Machine-learning estimates, not calculations

Formula, Symmetry, Case, Functional, Remark, Result
C, Fd-3m, Li_i interstitial beside Ga replacing a C atom, estimated HSE06, shallow levels aren't counted, (+1/0) level measured from the valence band maximum 0.24 eV
"SiGe, ordered as zinc blende (the real alloy is random)", -, B_Si-Fe_i complex, surrogate HSE06, -, defect-pair binding energy for B_Si(-1) + Fe_i(+1) + h⁺ → B_Si–Fe_i(+1) 0.54 eV
GaSb, -, "Co on interstitial sites in charge state +3, zinc-blende", ML-r2SCAN, -, migration barrier 0.84 eV
β-Si3N4, -, "Te on interstitial sites, q = -2", ML-estimated HSE06, -, kinetic barrier to long-range diffusion 0.24 eV
4H-SiC, -, Nb on Si's site next to P on Si's site, surrogate HSE06, shallow levels aren't counted, E(+1/0) − E_VBM 2.07 eV
anatase TiO2, -, complex of an Al_Ti substitution and S on the O site, surrogate HSE06, shallow levels aren't counted, thermodynamic charge transition level (+5/+3) from the valence band 1.94 eV
monoclinic HfO2, P21/c, K on Hf's site next to Sn on Hf's site, estimated HSE06, shallow levels aren't counted, energy of the -3/-5 transition above the valence band top 5.16 eV
fluorite CaF2, -, Re on Ca's site next to interstitial K, ML-HSE06, -, binding energy when E_F lies at the conduction band's bottom 1.3 eV